Output of a DFT surrogate for materials that may not exist (not first-principles results):

ML-r2SCAN run on trigonal KCdInBr₆ (space group P312, no. 149) finished: r2SCAN gap without the coupling = 3.26 eV
ML-r2SCAN run on monoclinic Rb₃I₂Br (space group P2₁, no. 4) finished: r2SCAN gap without the coupling = 4.49 eV